1. amorphous Ge42Sb16Se23Te19: ML-r2SCAN+rVV10 (remark: a learned potential made the glass) mass per unit volume 5.31 g cm⁻³